- GaSb0.9375As0.0625/InP0.75As0.25 heterostructure on InP(001): ML-HSE06 with spin–orbit coupling (remark: this method failed a lab check) electron barrier from GaAs0.0625Sb0.9375 into InAs0.25P0.75 -0.62 eV
- GaGeNaTe4 [I-4], absolute temperature 300 K: ML-r2SCAN+rVV10 κL (isotopically pure) 0.78 W/mK
- GeNi5Zn [P4/mmm]: ML-DFT-r2SCAN compression modulus 186 GPa
- SrSnO3/NaNbO3 heterostructure on YGa0.25Lu0.75O3(001): an ML model of a dielectric-dependent hybrid with spin–orbit coupling (remark: this method failed a lab check) hole barrier from SrSnO3 into NaNbO3 -0.70 eV